# ML estimates for real and hypothetical materials (not calculations)

When melt-quenched amorphous Ge29.8La7O49.3N13.9 is calculated with ML-HSE06 (remark: a learned potential made the glass), the estimated band gap including tail states is 3.85 eV.
We ran ML-HSE06 with spin-orbit coupling where it matters, averaged at 300 K, over all directions on tetragonal LiNiHgSiSe4 in I-4, no. 82 and found that its ⟨mh*⟩ (HSE06) is 1.98 mₑ.
We ran ML-r2SCAN on tetragonal LiLaSb2 in P4/nmm, no. 129 and found that its plasma frequency ωp is 3.90 eV.
We ran ML-r2SCAN on monoclinic BaAsP in Pm, no. 6 (at 300 K) and found that its isotopically pure κph is 1.63 W/mK.
We ran ML-r2SCAN+rVV10 with HSE06 band edges on the monoclinic MnPS3(001)/tetragonal Ba2SnO4(001) heterointerface and found that its valence-band edge of MnPS3 above that of Ba2SnO4 is -1.33 eV.
We ran ML-r2SCAN on tetragonal FSr2Rh2 in P4/mbm, no. 127 and found that its plasma frequency ωp is 3.06 eV.
When Ti2Ga3 deposited on AlGaN2(0001) is calculated with ML-r2SCAN with HSE06 band edges (remark: this method failed a lab check), the n-type SBH is 1.22 eV.
We ran ML-HSE06 with spin–orbit coupling on the junction between ZnO and Al0.8125Ga0.1875N (substrate: Al0.1875Ga0.8125N(0001)) (remark: this method failed a lab check) and found that its valence-band edge of ZnO above that of Al0.8125Ga0.1875N is 0.62 eV.
When strontium interstitial migration in stronadelphite (Sr5(PO4)3F) (ion charge: 2, path: the easiest) is calculated with ML-r2SCAN on a learned potential's paths, the migration barrier Em is 1.42 eV.
When cubic Hf6NiPd in Pm-3, no. 200 is calculated with ML-r2SCAN, the bulk resistivity at room temperature is 84 μΩ-cm.
We ran ML-r2SCAN on tetragonal Ti2NbVW2Au in I4mm, no. 107 and found that its elastic shear modulus is 64 GPa.
When Pmmn Cu3Al(001) on P-4m2 InGaP2(100) [zincblende (110)] is calculated with ML-r2SCAN+rVV10 (remark: this method failed a lab check), the ideal work of separation (W_sep) is 1.53 J/m^2.